These calculated values have been blurred a little, so none is exact

Crystal & Space group & Case & Method & Remark & Result \\
\hline
bulk 2H-MoS2 & - & diffusion of interstitial hydrogen, 1+ charge state & approximate r²SCAN & - & migration barrier in the (0 0 1) plane 0.15 eV \\
GaP & - & diffusion of interstitial tin, neutral charge state & approximate r²SCAN & - & three-dimensional migration energy 1.18 eV \\
corundum Al2O3 & - & diffusion of interstitial gallium, 1+ charge state & approximate r²SCAN & - & three-dimensional migration energy 1.84 eV \\
cuprite Cu2O & - & diffusion of interstitial phosphorus, 1+ charge state & approximate HSE & At the highest saddle the closed shell isn't the lowest electronic state & three-dimensional migration energy 1.26 eV \\
zinc-blende ZnS & - & diffusion of interstitial silicon, 4+ charge state & approximate HSE & In r2SCAN a form with the displaced host atom further from the guest, or the host further rearranged, lies up to 0.5 eV below the lowest compact form & three-dimensional migration energy 2.63 eV \\
AlAs & - & diffusion of interstitial nitrogen, 1- charge state & approximate r²SCAN & - & three-dimensional migration energy 2.05 eV \\
ordered ferroelectric HfZrO4 & - & diffusion of interstitial gallium, 1+ charge state & approximate r²SCAN & - & migration energy barrier along the [1 0 0] direction 1.32 eV \\
Si & - & diffusion of interstitial nickel, neutral charge state & approximate r²SCAN & - & three-dimensional migration energy 0.26 eV \\
bcc Ta & - & tantalum-vacancy-assisted migration of tantalum-site silicon & approximate r²SCAN & - & three-dimensional migration energy 0.98 eV \\
bulk 2H-WSe2 & - & diffusion of interstitial oxygen, neutral charge state & approximate HSE & - & migration barrier in the (0 0 1) plane 1.76 eV \\
GaAs & F-43m & Te migration by the vacancy mechanism, zinc-blende, on As's site, paired with a vacancy of As, charge -2 & approximate r²SCAN & - & three-dimensional migration energy 2.82 eV \\
monoclinic ZrO2 & - & diffusion of interstitial titanium, 4+ charge state & approximate r²SCAN & - & migration energy barrier along the [1 0 1] direction 1.68 eV \\
polar orthorhombic HfO2 & - & diffusion of interstitial gold, 3+ charge state & approximate HSE & - & migration energy barrier along the [0 0 1] direction 1.8 eV \\
CdTe & - & diffusion of interstitial chlorine, 1- charge state & approximate r²SCAN & - & three-dimensional migration energy 0.65 eV \\
Ti & P63/mmc & Pt migration by the vacancy mechanism, hcp, on Ti's site, paired with a vacancy of Ti & approximate r²SCAN & - & migration barrier in the (0 0 1) plane 0.93 eV \\
4H-SiC & - & silicon-vacancy-assisted migration of silicon-site boron, neutral charge state, unpaired electrons: 1 & approximate r²SCAN & - & migration barrier in the (0 0 1) plane 6.27 eV \\
diamond-cubic C & - & diffusion of interstitial arsenic, 1- charge state & approximate r²SCAN & The program warned of excitonic_instability at the lowest form or on the highest hop, so an electronic state may not be the lowest; At the highest saddle the closed shell isn't the lowest electronic state; If the spin changes on the way, to 2 unpaired electrons, the barrier in r2SCAN could be as low as 7.31 eV; If the spin changes on the way, to 2 unpaired electrons, the barrier in HSE06 could be as low as 7.57 eV & three-dimensional migration energy 8.25 eV \\
rutile GeO2 & - & diffusion of interstitial vanadium, 2+ charge state, unpaired electrons: 3 & approximate HSE & - & migration energy barrier along the [0 0 1] direction 1.27 eV \\
zinc-blende BAs & - & diffusion of interstitial cobalt, neutral charge state, unpaired electrons: 1 & approximate r²SCAN & - & three-dimensional migration energy 1.46 eV \\
YOF & R-3m & Ti migration by the interstitial mechanism, rhombohedral, charge +2, unpaired electrons: 2 & approximate r²SCAN & 1 of the search's elastic bands or relaxations gave no result, which could hide a lower path; r2SCAN's barrier changed by +0.44 eV from the smaller supercell to the larger, so it may not be converged in the cell's size; In r2SCAN the search met a form with two or more host atoms on other elements' sites, 3.8 eV under the path's top & migration barrier in the (0 0 1) plane 4.63 eV \\